Estimated by a model fitted to DFT

h-BN [P6$_{3}$/mmc], complex formed by a Sc atom occupying a B lattice site and a Br atom occupying a N lattice site / ML-predicted DFT-HSE06 / association energy (Br$_\text{N}^{0}$ + Sc$_\text{B}^{-}$ → (Br$_\text{N}$-Sc$_\text{B}$)$^{-}$, positive means attraction): 1.49 eV